ML estimates for real and hypothetical materials (not calculations)

* ThW6Se6S2 [R-3, no. 148]: ML-HSE06 estimated Eg^dir (with SOC) 1.6 eV
* NaY(TeO3)2 [Pnma, no. 62]: ML-HSE06 estimated Eg^dir (with SOC) 4.3 eV
* KCaScCl6 [P21/m]: ML-r2SCAN+rVV10 estimated Eg^dir (with SOC) 4.3 eV
* TlCuZrTe2S [C2, no. 5]: ML-r²SCAN estimated Eg^dir (with SOC) 0.5 eV
* UGeS4 [C2/m, no. 12]: ML-HSE06 estimated Eg^dir (with SOC) 1.4 eV
* Ba2SiSe3S [P21, no. 4]: ML-r2SCAN+rVV10 estimated Eg^dir (with SOC) 2.9 eV
* Rb2LiScSb2 [P2/c, no. 13]: ML-r2SCAN+rVV10 estimated Eg^dir (with SOC) 1.4 eV
* TiNiSn (titanium nickel tin) [F-43m, no. 216]: ML-GW (G0W0@r2SCAN) estimated Eg^dir (with SOC) 1.2 eV
* TlCa2InO5 [Ima2]: ML-HSE06 estimated Eg^dir (with SOC) 2.0 eV
* AsSbTe3 [P212121, no. 19]: ML-r2SCAN+rVV10 estimated Eg^dir (with SOC) 0.5 eV
* ZnH8C6O4 [P-1, no. 2]: ML-HSE06 estimated Eg^dir (with SOC) 6.6 eV
* Li3PaBa2Se6 [C2/m, no. 12]: ML-r2SCAN+rVV10 estimated Eg^dir (with SOC) 1.6 eV
* Y2SeO6 [P321, no. 150]: ML-HSE06 estimated Eg^dir (with SOC) 4.6 eV
* (ClO2)SbF6 [P2/c]: ML-r2SCAN+rVV10 estimated Eg^dir (with SOC) 2.7 eV
* RaPb(BO3)2 [R-3, no. 148]: ML-GW (G0W0@r2SCAN) estimated Eg^dir (with SOC) 4.7 eV
* ZrN2O6F2 [P-3m1]: ML-GW (G0W0@r2SCAN) estimated Eg^dir (with SOC) 7.1 eV
* CeHf4O10 [P1, no. 1]: ML-r²SCAN estimated Eg^dir (with SOC) 2.1 eV
* MgSb2Te4 [C2/m, no. 12]: ML-GW (G0W0@r2SCAN) estimated Eg^dir (with SOC) 1.0 eV
* La2GeBr2 [R-3m, no. 166]: ML-GW (G0W0@r2SCAN) estimated Eg^dir (with SOC) 1.1 eV
* Ca3Sn2O7 [I4/mmm, no. 139]: ML-GW (G0W0@r2SCAN) estimated Eg^dir (with SOC) 5.2 eV
* RaScLiS3 [Cmcm, no. 63]: ML-r2SCAN+rVV10 estimated Eg^dir (with SOC) 2.2 eV
* BaSrW2O8 [I-4m2]: ML-r²SCAN estimated Eg^dir (with SOC) 5.2 eV
* BaGeS3 [P21/c, no. 14]: ML-HSE06 estimated Eg^dir (with SOC) 3.4 eV
* La2MgPdO6 [P21/c, no. 14]: ML-GW (G0W0@r2SCAN) estimated Eg^dir (with SOC) 3.6 eV
* La2ZnHfO6 [R-3]: ML-r²SCAN estimated Eg^dir (with SOC) 4.5 eV
* Na2Mg3BeCuSn3As8 [P1]: ML-HSE06 estimated Eg^dir (with SOC) 0.5 eV
* CsBe4As3 [P4/mmm, no. 123]: ML-HSE06 estimated Eg^dir (with SOC) 1.1 eV
* Na3YSc2Se6 [I4122, no. 98]: ML-HSE06 estimated Eg^dir (with SOC) 2.5 eV
* K3TeSe2 [P-62m, no. 189]: ML-r2SCAN+rVV10 estimated Eg^dir (with SOC) 1.0 eV
* AlTeBr [C2/m, no. 12]: ML-HSE06 estimated Eg^dir (with SOC) 3.1 eV
* CuSbS3 [Pm, no. 6]: ML-HSE06 estimated Eg^dir (with SOC) 0.9 eV
* CsKSb2Se4 [C2, no. 5]: ML-r2SCAN+rVV10 estimated Eg^dir (with SOC) 1.6 eV